Estimates for ideal, clean interfaces

Calculations on Pd(001)/GaN(101̄0) with ML-predicted r2SCAN+rVV10 (remark: this method failed its lab check) yield a work of separation of 2.6 J/m².
Calculations on a film of NaF(100) on Ca₃GeO(121) with ML-predicted r2SCAN+rVV10 yield a work of separation of 0.5 J/m².
With ML-predicted r2SCAN+rVV10, we obtain for Ca(001) on Ti-ended Ti2GaC(0001) (211 MAX structure) (remark: this method has passed no lab check, and failed one on pairs that react) a work of separation of 2.04 J/m².
With ML-predicted r2SCAN+rVV10, we obtain for a film of NbSe₂(0001) on Nb₃Ge(100) a work of separation of 2.22 J/m².
Calculations on a film of ZrW₂(100) on Nb₃Si₂(100) with ML-predicted r2SCAN+rVV10 yield a work of separation of 4.45 J/m².
Calculations on P63mc Ru7B3(0001) on R-3m TlSbTe2(0001) with ML-predicted r2SCAN+rVV10 (remark: this method failed a lab check: work of separation) yield a work of separation of 1.91 J/m².
With ML-predicted r2SCAN+rVV10, we obtain for a film of FePt(001) on LiF(100) (remark: this method failed a lab check: work of separation) a work of separation of 1.03 J/m².
Calculations on TiN(001) on SnO2-ended BaSnO3(001) (cubic perovskite structure) with ML-predicted r2SCAN+rVV10 (remark: this method failed a lab check: a work of adhesion's change between two substrates) yield a work of separation of 2.12 J/m².